Values estimated by a neural network for materials that may not exist (not simulated directly):

| compound | space group | system | method | remark | result |
|---|---|---|---|---|---|
| orthorhombic LaAcN2 | Pmn21, no. 31 | - | ML-r2SCAN+rVV10 | - | estimated electronic band gap 0.6 eV |
| a-Ga0.51W0.25Al0.24O1.875 | - | - | ML-DFT (r2SCAN) | a learned potential made the glass | static relative permittivity 9 |
| rhombohedral AgScO2(11-20)/tetragonal SnO(001) interface | - | - | ML-r2SCAN+rVV10 with HSE06 band edges | - | valence band offset Ev(AgScO2) − Ev(SnO) -1.2 eV |
| amorphous Ag43Ba33Sn16Si8 oxide | - | - | ML-r2SCAN+rVV10 | a learned potential made the glass | ρ 6.2 g/cm³ |
| orthorhombic ordered In3AsSe2.5S0.5 | Pmm2, no. 25 | vacant In site | ML-r2SCAN with HSE06 band edges | further charges may be stable | (0/-1) charge transition level above the VBM 0.5 eV |
| a-SrAlOxNy (Sr:Al = 85:15, O:N = 71:29) | - | - | ML-r2SCAN+rVV10 | a learned potential made the glass | ρ 4.2 g/cm³ |
| AgNiBi4O12 | C2/c | - | ML-hybrid DFT (HSE06) | - | estimated electronic band gap 0.3 eV |
| amorphous Sb14Se41In45 | - | - | ML-r2SCAN+rVV10 | a learned potential made the glass | formation energy per atom (E_form) -0.4 eV per atom |
| a-SiAlOxNy (Si:Al = 63:37, O:N = 89:11) | - | - | ML-r2SCAN with HSE06's shift | a learned potential made the glass; this method failed a lab check | estimated Tauc-plot optical bandgap 6.1 eV |
| VPd3 deposited on CdZnTe2(110) | - | - | ML-DFT (r2SCAN) | - | interfacial energy σ 0.5 J/m2 |
| amorphous As78Mg15La7 oxynitride with 33% N | - | - | ML-hybrid DFT (HSE06) | a learned potential made the glass | estimated bandgap energy with band tails included 3.4 eV |
| face-centered cubic Pd | - | dilute Mn solute | ML-DFT (r2SCAN) | - | E_sol relative to the pure solute element -1.6 eV |
| monoclinic BaZr3Al5Cu3 | Cm, no. 8 | - | ML-DFT (r2SCAN) | - | plasma energy ħω_p 2.4 eV |
| triclinic Y7Cu3Te12 | P1, no. 1 | - | ML-r2SCAN+rVV10 | without LO-TO splitting | ω_max(Γ) 189 1/cm |
| orthorhombic Li4Sc2O5 | Cmmm, no. 65 | Sn replacing Li | ML-hybrid DFT (HSE06) | further charges may be stable | (+1/0) charge transition level above the VBM 4.5 eV |
| La0.5Bi0.5InO3/Sr0.5Pb0.5SnO3 on GdScO3(001) | - | - | an ML model of a dielectric-dependent hybrid + spin-orbit coupling | this method failed a lab check | valence band offset Ev(La0.5Bi0.5InO3) − Ev(Sr0.5Pb0.5SnO3) 0.3 eV |
| pyrite-type OsTe2(110) with a cubic TiW(110) [bcc (110)] overlayer | - | - | ML-r2SCAN+rVV10 with HSE06 band edges | this method failed a lab check | Schottky barrier height for electrons -0.4 eV |
| tetragonal La3Cu2 | P4/mbm, no. 127 | - | ML-DFT (r2SCAN) | - | bulk modulus B0 44 GPa |
| monoclinic Na3Sr2SbO6 | C2/m, no. 12 | - | ML-DFT (r2SCAN) | - | hole effective mass mp* 5 mₑ |
| trigonal Sc3Ta20Al12Ge14C12 | P-3m1, no. 164 | - | ML-DFT (r2SCAN) | - | intrinsic resistivity at 300 K 38 micro-ohm cm |
| orthorhombic Ba3NiRh2 | Cmmm, no. 65 | (201) surface | ML-DFT (r2SCAN) | - | surface energy per unit area 0.5 J/m2 |
| monoclinic TiW2C3 | C2/m, no. 12 | - | ML-DFT (r2SCAN) | - | shear modulus G 233 GPa |
| triclinic TaSe2 | P-1, no. 2 | (1-10) surface | ML-r2SCAN+rVV10 | - | work function φ 5.3 eV |
| trigonal BaMg2P2(0001) covered by rhombohedral YOF(0001), coincidence cell 2 | - | - | ML-r2SCAN+rVV10 | this method failed a lab check | interfacial work of separation 0.5 J/m2 |
| monoclinic BaTcO4Br | C2/m, no. 12 | T/K = 300 | ML-DFT (r2SCAN) | - | isotopically pure lattice thermal conductivity 0.7 W/(m·K) |
| hexagonal Hf | P63/mmc, no. 194 | dilute Zr solute | ML-DFT (r2SCAN) | - | E_sol relative to the pure solute element 0.1 eV |
| orthorhombic Ag4Ca(BiO3)2 | Pnnm, no. 58 | - | ML-DFT (r2SCAN) | - | conduction-band effective mass 0.9 mₑ |
| SrCoPdAs2 | P4/nmm | - | ML-DFT (r2SCAN) | - | estimated electronic band gap 0.0 eV |
| orthorhombic InGaSnGe2S | Pmma, no. 51 | - | ML-r2SCAN+rVV10 | - | estimated electronic band gap 0.0 eV |
| orthorhombic Sm2Mn2AlGe2Si | Amm2, no. 38 | Ge and Sm on each other's sites, charge: 0 | ML-DFT (r2SCAN) | - | energy cost of swapping two nearby atoms 3.5 eV |
| rhombohedral TiNb3O6(10-11) covered by fcc Au(110) | - | - | ML-r2SCAN+rVV10 | this method failed a lab check | interfacial work of separation 1.1 J/m2 |
| GaTi/a-HfO2 | - | - | ML-DFT (r2SCAN) | a learned potential made the glass | W_sep (unrelaxed) 2.3 J/m2 |